Machine-learning estimates, not calculations

## Fm-3m MgSe(100) on Pnnm InS(100)
ML-predicted r2SCAN+rVV10 results
ideal work of separation (W$_{sep}$): 0.5 J/m2

## Cmcm ZrGe2(010) on Cmc21 Ge2ON2(110)
ML-predicted r2SCAN+rVV10 results
remark: this method failed a lab check: work of separation
ideal work of separation (W$_{sep}$): 2.8 J/m2

## P21/c MoO2(10-1) on P-3m1 Ta2C(01-11)
ML-predicted r2SCAN+rVV10 results
ideal work of separation (W$_{sep}$): 3 J/m2

## L21 Co$_{2}$FeAl (111) on anti-Ruddlesden–Popper Ca$_{4}$Bi$_{2}$O (001)
ML-predicted r2SCAN+rVV10 results
remark: this method failed a lab check: work of separation
ideal work of separation (W$_{sep}$): 1.6 J/m2

## V(110) on NbSi2(0001) (C40 structure)
ML-predicted r2SCAN+rVV10 results
remark: this method has passed no lab check, and failed one on pairs that react
separation work: 5.2 J/m2

## C2/m As2Te3(100) on P4/nmm SrTiN2(001)
ML-predicted r2SCAN+rVV10 results
ideal work of separation (W$_{sep}$): 0.4 J/m2

## monoclinic HfTe$_{3}$ (001) on tetragonal Cu$_{2}$WS$_{4}$ (001)
ML-predicted r2SCAN+rVV10 results
remark: this method failed a lab check: work of separation
ideal work of separation (W$_{sep}$): 0.3 J/m2

## fcc Pd (110) on hexagonal MoTe$_{2}$ (0001)
ML-predicted r2SCAN+rVV10 results
remark: this method failed a lab check: work of separation
ideal work of separation (W$_{sep}$): 1.6 J/m2

## orthorhombic BaAg$_{2}$ (011) on orthorhombic Ge$_{2}$ON$_{2}$ (100)
ML-predicted r2SCAN+rVV10 results
remark: this method failed a lab check: work of separation
ideal work of separation (W$_{sep}$): 2.7 J/m2

## hexagonal Hf$_{5}$Ge$_{3}$ (10$\bar{1}$0) on tetragonal FePt (100)
ML-predicted r2SCAN+rVV10 results
ideal work of separation (W$_{sep}$): 4.3 J/m2

## trigonal CuScS$_{2}$ (11$\bar{2}$0) on cubic ScF$_{3}$ (110)
ML-predicted r2SCAN+rVV10 results
ideal work of separation (W$_{sep}$): 0.8 J/m2

## cubic YMg (100) on CsCl-type NdHg (111)
ML-predicted r2SCAN+rVV10 results
ideal work of separation (W$_{sep}$): 2.1 J/m2